Surrogate-model predictions

## rhombohedral CaSnF₆(11-20) on tetragonal Ba₂PbO₄(001)
ML-estimated r2SCAN+rVV10 results
separation work: 0.82 J/m2

## perovskite LaLuO₃(001) on β-SiB₃(010)
ML-estimated r2SCAN+rVV10 results
separation work: 1.69 J/m2

## L12 NbRh₃(110) on hexagonal Nb₄AlC₃(0001)
ML-estimated r2SCAN+rVV10 results
separation work: 5.24 J/m2

## tetragonal TaO₂(100) on monoclinic YTaO₄(001)
ML-estimated r2SCAN+rVV10 results
remark: this method failed a lab check: work of separation
separation work: 1.63 J/m2

## P-6m2 WC(11-20) on Fm-3m ScN(100)
ML-estimated r2SCAN+rVV10 results
remark: this method failed a lab check: work of separation
separation work: 1.81 J/m2

## Ce(111) on MoSi2(110) (molybdenum disilicide structure)
ML-estimated r2SCAN+rVV10 results
remark: this method has passed no lab check, and failed one on pairs that react
ideal work of separation (W_sep): 2.93 J/m2

## tetragonal MoO₂(101) on hexagonal LaCu₂(10-10)
ML-estimated r2SCAN+rVV10 results
separation work: 3.01 J/m2

## tetragonal MoO₂(001) on tetragonal Pd₄S(001)
ML-estimated r2SCAN+rVV10 results
separation work: 2.23 J/m2

## hexagonal PbI₂(0001) [4H polytype] on cubic Li₂S(111)
ML-estimated r2SCAN+rVV10 results
separation work: 0.2 J/m2

## antifluorite Ir₂P(110) on antifluorite Na₂O(110)
ML-estimated r2SCAN+rVV10 results
remark: this method failed a lab check: work of separation
separation work: 1.68 J/m2

## monoclinic Li₃TaO₄(001) on zinc-blende AlSb(100)
ML-estimated r2SCAN+rVV10 results
separation work: 1.23 J/m2

## BaO-terminated BaZrO₃(001) with a Pd(111) overlayer
ML-estimated r2SCAN+rVV10 results
remark: this method failed a lab check: a work of adhesion's change between two substrates
ideal work of separation (W_sep): 1.03 J/m2

## orthorhombic Cr₃C₂(101) on bcc W(110)
ML-estimated r2SCAN+rVV10 results
separation work: 5.63 J/m2

## tetragonal Mn₂Au(103) on trigonal SrZn₂As₂(10-11)
ML-estimated r2SCAN+rVV10 results
remark: this method failed a lab check: work of separation
separation work: 1.28 J/m2

## cubic ZrMo₂(100) on rock-salt PaAs(100)
ML-estimated r2SCAN+rVV10 results
separation work: 3.06 J/m2

## tetragonal Hf₂Si(001) on bcc Nb(100)
ML-estimated r2SCAN+rVV10 results
separation work: 4.81 J/m2

## ZrN(001) with a Co(0001) overlayer
ML-estimated r2SCAN+rVV10 results
remark: this method has passed no lab check, and failed one on pairs that react
ideal work of separation (W_sep): 2.91 J/m2

## β′-TaRu(110) on WC-type MoP(0001)
ML-estimated r2SCAN+rVV10 results
separation work: 5.5 J/m2

## Pm-3m ScRh3(100) on P6/mmm TaB2(10-12)
ML-estimated r2SCAN+rVV10 results
separation work: 5.22 J/m2

## B2 HoMg(100) on tetragonal Ir₃Si(001)
ML-estimated r2SCAN+rVV10 results
separation work: 4.71 J/m2

## B-terminated W₂B(001) with a Pb(001) overlayer
ML-estimated r2SCAN+rVV10 results
remark: this method has passed no lab check, and failed one on pairs that react
ideal work of separation (W_sep): 1.43 J/m2

## R-3m LiPb(10-11) on P63/mmc NiSb(0001)
ML-estimated r2SCAN+rVV10 results
separation work: 2.27 J/m2

## orthorhombic SrCO₃(001) on hexagonal Sc₂O₂S(0001)
ML-estimated r2SCAN+rVV10 results
separation work: 0.54 J/m2

## cubic PdCu₃(110) on rhombohedral Sb₂Te₃(0001)
ML-estimated r2SCAN+rVV10 results
remark: this method failed a lab check: work of separation
separation work: 1.57 J/m2